ScYS3 (P21/c, monoclinic) was studied in ML-r²SCAN+rVV10 and r²SCAN, where its frequency of the highest polar LO mode equals 405 cm^-1.
Mg5CuSc6 (Immm, orthorhombic) was studied in ML-DFT-r2SCAN, where its reflectance at the local minimum of the reflection spectrum equals 45.5 %.
MnSr3GeO7 (I4mm, tetragonal) was studied in ML-r²SCAN+U, where its vl equals 6.88 km/s.
RhNi6Mn (C2/c, monoclinic) was studied in ML-DFT-r2SCAN, where its tensile modulus equals 244 GPa.